Machine-learning estimates, not calculations

monoclinic HfO2 in P21/c, C on Hf's site next to Ca on Hf's site by estimated HSE06 (remark: shallow levels aren't counted) => (+2/+1) charge transition level above the VBM 0.48 eV